PaRhGa in No. 189 | ML-r²SCAN | shear modulus: 48.0 GPa
Rb2PuBr2Cl4 in No. 15 | ML-r2SCAN+U | hole mass: 4.5 m_e
SiAs4O8 in No. 216, As-site vacancy, defect formation energy minimized over growth conditions | ML-r2SCAN+rVV10 with HSE06 band edges (remark: further charges may be stable) | formation energy with Fermi level in mid gap: 1.14 eV
In(101) on W5Si3(101) (W5Si3 structure) | ML-r2SCAN+rVV10 (remark: this method failed a lab check) | work of separation: 2.24 J/m²
non-crystalline Fe0.47Co0.27Zr0.26 | ML-r²SCAN (remark: a learned potential made the glass) | density: 7.63 g/cm³
(211) RuIr2As7 surface in No. 139 | ML-RPBE | adsorption energy of OH by RPBE: 0.12 eV
Ta0.34Ca0.34Ti0.32Ox glass | ML-r²SCAN (remark: a learned potential made the glass) | static dielectric constant: 19.1
CsYMnSe3 in No. 63 | ML-r2SCAN+rVV10 | bulk modulus: 28.0 GPa
film of V3Ag on amorphous HfO2 | ML-r²SCAN (remark: a learned potential made the glass; this method failed a lab check) | effective work function: 3.77 eV
La2CoPdC in P4/mmm | ML-r²SCAN | shear modulus: 38.2 GPa
film of Nb3Mo on amorphous HfO2, with 4.5 O/nm² at the interface | ML-r²SCAN (remark: a learned potential made the glass) | unrelaxed work of separation: 3.29 J/m²
(301) Be2SiMo3Se5Cl7 surface in No. 2 | ML-r²SCAN | surface energy: 0.19 J/m²
V3Se4 in No. 176, V and Se on each other's sites, charge: 0 | ML-r²SCAN | energy to exchange two nearby atoms: 7.05 eV
SnGeSe2 in No. 26 | ML-r2SCAN, without spin-orbit coupling, averaged at 300 K, over all directions | mean hole mass: 0.50 mₑ
Nb3SeTe3 in No. 176 | ML-r2SCAN+rVV10, quasi-harmonic to first order | mean linear thermal expansion at 300 K by r2SCAN: 9.6 10⁻⁶/K
Co2Ru in No. 63 | ML-r²SCAN | formation energy: 0.16 eV per atom
(11-2) MnSi2O6 surface in No. 12, from the bulk band edges | ML-HSE | ionization potential: 9.05 eV
Li0.85Bi0.11Zn0.04Ox glass | ML-r2SCAN+rVV10 (remark: a learned potential made the glass) | density: 3.96 g/cm³
V8N(100) [P42/mnm]/Au(100) [Fm-3m] junction, fit 4 | ML-r2SCAN+rVV10 (remark: this method failed a lab check) | work of separation: 4.31 J/m²
(110) ZnSnP2 surface in No. 112 | ML-r²SCAN | ionization potential: 5.38 eV
Pm-3m CsPbCl3(110) on Fm-3m KI(100) | ML-r2SCAN+rVV10 with HSE06 band edges | valence offset (film less substrate): 0.93 eV
Li4GeO4 in No. 63, Fe incorporated on the Li sublattice, defect formation energy minimized over growth conditions | ML-r2SCAN with HSE06 band edges (remark: further charges may be stable) | formation energy with Fermi level in mid gap: 1.13 eV
ZnS(110) [F-43m] grown on Na3OCl(100) [Pm-3m] | ML-r2SCAN+rVV10 with HSE06 band edges | valence offset (film less substrate): 0.35 eV
Gd2Ni3Si5 in No. 72 | ML-r²SCAN | formation energy: -0.79 eV per atom